Calculated results with some random noise added

With approximate HSE06, we obtain for a C atom occupying a Si site paired with substitutional Sb on the Si sublattice in diamond cubic Si (Fd-3m) a transition level above valence band (0/-1) of 0.75 eV.